ZrNiAs (P-62m) was studied in ML-r²SCAN, where its logarithmic derivative of the magnetic moment with respect to volume equals 3.92. hexagonal Li$_{3}$Ca$_{2}$Cu$_{4}$Pd$_{4}$F$_{34}$ (No. 187) was studied in ML-r²SCAN, where its logarithmic derivative of the magnetic moment with respect to volume equals -0.03. Within ML-r2SCAN+U, tetragonal RbKMnV$_{2}$O$_{7}$ (No. 136) is found to have a logarithmic derivative of the magnetic moment with respect to volume of 0.04. Li2RuCl4 (C2/c) was studied in ML-r2SCAN+U, where its logarithmic derivative of the magnetic moment with respect to volume equals 0.24. cubic ScZrMn$_{4}$ (No. 216) was studied in ML-r²SCAN, where its logarithmic derivative of the magnetic moment with respect to volume equals 1.25. tetragonal YFeZnSi$_{2}$ (No. 119) was studied in ML-r²SCAN, where its logarithmic derivative of the magnetic moment with respect to volume equals 1.41. Within ML-r²SCAN, monoclinic CuAs$_{2}$O$_{6}$ (No. 15) is found to have a logarithmic derivative of the magnetic moment with respect to volume of -0.02. rhombohedral CaCeAlGeO$_{6}$ (No. 146) was studied in ML-r2SCAN+U, where its logarithmic derivative of the magnetic moment with respect to volume equals 0.14. orthorhombic NiTaO$_{5}$ (No. 62) was studied in ML-r2SCAN+U, where its logarithmic derivative of the magnetic moment with respect to volume equals 0.86. Within ML-r²SCAN, rhombohedral Sc$_{2}$YMo$_{2}$ (No. 166) is found to have a logarithmic derivative of the magnetic moment with respect to volume of 1.18. monoclinic Sr$_{2}$La$_{6}$Cu$_{3}$IrO$_{16}$ (No. 12) was studied in ML-r²SCAN, where its logarithmic derivative of the magnetic moment with respect to volume equals 0.21. cubic FeGa$_{2}$ (No. 227) was studied in ML-r²SCAN, where its logarithmic derivative of the magnetic moment with respect to volume equals 1.43. rhombohedral HfZn$_{32}$Cr$_{12}$Ga$_{3}$Rh$_{14}$ (No. 146) was studied in ML-r²SCAN, where its logarithmic derivative of the magnetic moment with respect to volume equals 0.67. Within ML-r2SCAN+U, tetragonal Mg$_{3}$NiO$_{4}$ (No. 139) is found to have a logarithmic derivative of the magnetic moment with respect to volume of 0.03. Within ML-r2SCAN+U, monoclinic Sr$_{2}$Mo$_{3}$WO$_{9}$ (No. 5) is found to have a logarithmic derivative of the magnetic moment with respect to volume of 0.48. Within ML-r²SCAN, cubic AgAlCr$_{4}$Se$_{8}$ (No. 216) is found to have a logarithmic derivative of the magnetic moment with respect to volume of 0.46. orthorhombic CrRh$_{3}$Ir$_{2}$ (No. 65) was studied in ML-r²SCAN, where its logarithmic derivative of the magnetic moment with respect to volume equals 2.60. Within ML-r²SCAN, Sc5CoSn4 (P4/mmm) is found to have a logarithmic derivative of the magnetic moment with respect to volume of 1.03. Within ML-r²SCAN, tetragonal Y$_{5}$Ni$_{2}$Ga (No. 140) is found to have a logarithmic derivative of the magnetic moment with respect to volume of 2.34. Within ML-r2SCAN+rVV10, Co(CH4N2Se)2(SeCN)2 (P-1) is found to have a logarithmic derivative of the magnetic moment with respect to volume of -0.01. cubic Ta$_{6}$CuIr (No. 200) was studied in ML-r²SCAN, where its logarithmic derivative of the magnetic moment with respect to volume equals 4.18. cubic Zr$_{6}$Ir$_{7}$Al$_{16}$ (No. 225) was studied in ML-r²SCAN, where its logarithmic derivative of the magnetic moment with respect to volume equals 0.95. hexagonal Zn$_{5}$In$_{5}$Co$_{6}$ (No. 191) was studied in ML-r²SCAN, where its logarithmic derivative of the magnetic moment with respect to volume equals 1.19. monoclinic Mn$_{13}$Al$_{4}$Ta$_{2}$Sn$_{2}$O$_{28}$ (No. 12) was studied in ML-r2SCAN+U, where its logarithmic derivative of the magnetic moment with respect to volume equals 0.09.